Values estimated by a neural network (not first-principles results):

CaMg3(CO3)4 in R32, Mn on Mg's site, in the growth that favours it most by ML-r²SCAN with HSE06 band edges (remark: further charges may be stable) -> defect formation energy at mid-gap 0.1 eV
CaBiTaO5 in P21, N on O's site, in the growth that favours it most by ML-r²SCAN with HSE06 band edges (remark: further charges may be stable) -> defect formation energy at mid-gap 2.8 eV
P1 Sb1 Si1 Zn1 in I2₁2₁2₁, W(P), in the growth that favours it most by ML-r²SCAN with HSE06 band edges (remark: further charges may be stable) -> defect formation energy at mid-gap 3.6 eV
ordered MoTe₀.₅Se₁.₅ in Pbcm, Mo(Te), in the growth that favours it most by ML-r²SCAN+rVV10 with HSE06 band edges (remark: further charges may be stable) -> defect formation energy at mid-gap 3.3 eV